Surrogate-model predictions

| crystal | space group | system | method | migration barrier [eV] |
|---|---|---|---|---|
| GaAs | F-43m | diffusion of interstitial tungsten, zinc-blende, q=+4 | ML-predicted r²SCAN | 1.73 |
| Si2N2O | Cmc2_1 | diffusion of interstitial carbon, orthorhombic, q=0 | estimated r²SCAN | 2 |
| Si | Fd-3m | diffusion of silicon-site calcium via silicon vacancies, diamond-cubic, q=0 | ML-r²SCAN | 2.43 |
| SiC | F-43m | diffusion of interstitial nitrogen, 3C, q=+2 | ML-estimated r²SCAN | 2.48 |
| ZnSe | F-43m | diffusion of zinc-site tin via zinc vacancies, zinc-blende, q=0 | surrogate HSE | 1.61 |
| SiGe | F-43m | diffusion of interstitial cobalt, ordered zinc-blende, q=+1 | ML-predicted r²SCAN | 0.65 |
| MgO | Fm-3m | Nb migration by the interstitial mechanism, rock-salt, charge 0 | surrogate HSE | 0.97 |
| Si3N4 | P6_3/m | diffusion of interstitial zinc, β-phase, q=+2 | surrogate r²SCAN | 0.04 |
| ZrO2 | P2_1/c | diffusion of interstitial germanium, monoclinic, q=+2 | ML-predicted r²SCAN | 2.94 |
| ZnTe | F-43m | diffusion of interstitial tungsten, zinc-blende, q=+6 | surrogate HSE | 2.07 |
| TiO2 | I41/amd | Te migration by the interstitial mechanism, anatase, charge +6 | ML-r²SCAN | 2.57 |
| Sc2O3 | Ia-3 | diffusion of scandium-site tungsten via scandium vacancies, bixbyite, q=-2 | estimated HSE | 3.24 |